formula, symmetry, system, functional, remark, (0/1-) level's depth below the conduction band minimum [eV]
YB3O6, Ibam, C on O's site, ML-HSE06 hybrid DFT, further charges may be stable, 3.62
GaN, P63mc, Ni on Ga's site, ML-r²SCAN with HSE06 band edges, further charges may be stable, 1.49
Y3Sc2SiO7F5, Pnma, vanadium substitutional on silicon, ML-r²SCAN with HSE06 band edges, further charges may be stable, 2.68
ordered Hg0.25Cd0.75Te, I-42m, lithium substitutional on cadmium, ML-r²SCAN+rVV10 with HSE06 band edges, further charges may be stable, 1.12
Cu2CdSnTe3S, Cm, copper vacancy, ML-r²SCAN+rVV10 with HSE06 band edges, further charges may be stable, 0.67
sinoite (Si2ON2), -, antisite nitrogen on the silicon sublattice, ML-r²SCAN with HSE06 band edges, further charges may be stable, 3.38
AgGaTeS, Cc, tellurium vacancy, ML-r²SCAN+rVV10 with HSE06 band edges, further charges may be stable, 0.63
CaGaAlS4, P4/nbm, magnesium substitutional on gallium, ML-r²SCAN with HSE06 band edges, further charges may be stable, 3.00
BN, P63/mmc, antisite boron on the nitrogen sublattice, ML-HSE06 hybrid DFT, further charges may be stable, 2.35
SrTiF6, R-3m, interstitial F, ML-r²SCAN with HSE06 band edges, further charges may be stable, 4.10
Cu2GaBS4, I-4, Co on Ga's site, ML-r²SCAN with HSE06 band edges, further charges may be stable, 2.43
Al5As3Se3, Pmm2, Hg on As's site, ML-r²SCAN with HSE06 band edges, further charges may be stable, 0.95
Be(NO3)2, Pa-3, interstitial oxygen, ML-r²SCAN with HSE06 band edges, further charges may be stable, 2.09
Bi2Te2S, R-3m, S on Bi's site, ML-HSE06 hybrid DFT, further charges may be stable, 0.37
C2H6N3O4PS, Cc, chlorine substitutional on oxygen, ML-HSE06 hybrid DFT, further charges may be stable, 1.80
Cu2WS4, I-42m, F on S's site, ML-HSE06 hybrid DFT, further charges may be stable, 0.09
Al4C2SeS, I-4, titanium substitutional on aluminum, ML-HSE06 hybrid DFT, further charges may be stable, 0.01
LaAl3As4, P-43m, magnesium substitutional on lanthanum, ML-HSE06 hybrid DFT, further charges may be stable, 1.19
ordered Mg0.5Hg0.5Se, P3m1, lithium substitutional on magnesium, ML-DD-RSH-CAM, further charges may be stable, 1.20
C8H8BrNO, P-1, antisite oxygen on the hydrogen sublattice, ML-HSE06 hybrid DFT, further charges may be stable, 1.01
ordered GaSb0.75As0.25, I-42m, manganese substitutional on gallium, ML-r²SCAN+rVV10 with HSE06 band edges, further charges may be stable, 0.78
OsAs2Se, P1, nitrogen substitutional on selenium, ML-HSE06 hybrid DFT, further charges may be stable, 0.82
AlAs, F-43m, manganese substitutional on aluminum, ML-HSE06 hybrid DFT, further charges may be stable, 1.56
ZrCuO2, Pnma, antisite zirconium on the copper sublattice, ML-HSE06 hybrid DFT, further charges may be stable, 0.44